Estimated by a model fitted to DFT

[ML-predicted DFT-HSE06] wurtzite AlN (P63mc), interstitial N next to interstitial Ni: pairing energy (energy released on pairing) for Nᵢ⁰ + Niᵢ⁺ → (Nᵢ–Niᵢ)⁺ = 1.3 eV
[estimated DFT-HSE06] quartz (SiO₂) (No. 154), defect pair of Na in an interstitial position and Se at the O position (Naᵢ–Se_O): pairing energy (energy released on pairing) for Se_O⁰ + Naᵢ⁺ → (Se_O–Naᵢ)⁺ = 0.03 eV
[ML-estimated DFT-HSE06] rutile SnO₂, defect pair of Na in an interstitial position and Fe in an interstitial position (Naᵢ–Feᵢ): pairing energy (energy released on pairing) for Feᵢ²⁺ + Naᵢ⁺ → (Feᵢ–Naᵢ)³⁺ = -0.52 eV
[ML-predicted DFT-HSE06] monoclinic HfO₂ (No. 14), defect pair of Fe in an interstitial position and Sr at the Hf position (Feᵢ–Sr_Hf) (remark: shallow levels aren't counted): (0/+) donor level above the valence band = 2.4 eV
[ML-predicted DFT-r2SCAN] monoclinic ZrO₂ (No. 14), vacancy-assisted diffusion of substitutional B on Zr sites, 5- charge state: migration barrier = 2.42 eV
[ML-DFT-HSE06] wurtzite GaN (No. 186), defect pair of B at the Ga position and B at the Ga position (B_Ga–B_Ga) (remark: shallow levels aren't counted): (0/+) donor level above the valence band = 0.6 eV
[estimated DFT-HSE06] β-Si₃N₄, defect pair of Mg at the Si position and Li at the Si position (Mg_Si–Li_Si): pairing energy (energy released on pairing) for n-type limit, E_F = E_c = -2.65 eV
[ML-DFT-HSE06] alpha-Al₂O₃ (No. 167), defect pair of F at the O position and Cu at the Al position (F_O–Cu_Al): pairing energy (energy released on pairing) for Cu_Al⁻ + F_O⁺ → (Cu_Al–F_O)⁰ = 1.08 eV